Values estimated by a neural network for known or invented materials (not first-principles results)

formula, symmetry, system, theory, result
triclinic Ag3InZnCa6K9, "P1, No. 1", -, ML-DFT (r2SCAN), smallest eigenvalue of the unscreened plasma frequency tensor 1.83 eV
Ir3Ga4, C2/m, -, ML-DFT (r2SCAN), fraction of incident sunlight absorbed by an opaque specimen 46.2 %
Ia-3 La2O3(110)/Fm-3m SrO(100) heterointerface, -, -, ML-r2SCAN+rVV10 with HSE06 band edges, conduction band discontinuity ΔE_c (positive if higher in La2O3) -0.11 eV
Ba2AuNbO6, Fm-3m, -, ML-r2SCAN+U, e⁻ polaron binding energy 125 meV
cubic ScNa2IO6, "Fm-3m, No. 225", -, ML-hybrid DFT (HSE06), estimated minimum direct band gap 4.23 eV
mullite-type Mn2NdO5, -, at 300 K, ML-r2SCAN+U, mode-heat-capacity-weighted average anharmonic linewidth as a percentage of frequency 1.10
tetragonal Pt5V3, "P4/mmm, No. 123", -, ML-DFT (r2SCAN), magnetic moment 0.000 μB/atom
AuTi2C MAX phase, -, -, ML-DFT (r2SCAN), DOS at the Fermi level 0.74 per eV per atom